Machine-learning estimates, not calculations

With ML-estimated r2SCAN+rVV10, we obtain for VNi3(101) on Ag2BaGeS4(100) (remark: this method failed a lab check: work of separation) a work of separation of 2.65 J/m².